Estimated by a model fitted to DFT

Task: estimate the surrogate r2SCAN+rVV10 result for NbGa3 (001) covered by WSi2 (001).
Answer: work per unit area to separate the interface into two free surfaces 3.2 J m-2

Q: What does surrogate r2SCAN+rVV10 give for NiMnSb (111) covered by PdGe (101)?
A: The work per unit area to separate the interface into two free surfaces is 2.9 J m-2.

Q: What does surrogate r2SCAN+rVV10 give for P6/mmm YCu5(0001) on F-43m ZnTe(111)A (remark: this method failed a lab check: work of separation)?
A: The work per unit area to separate the interface into two free surfaces is 1.7 J m-2.

Task: estimate the surrogate r2SCAN+rVV10 result for SiC2N4 (111) covered by Ta2AlC (0001) (remark: this method failed a lab check: work of separation).
Answer: work per unit area to separate the interface into two free surfaces 2.1 J m-2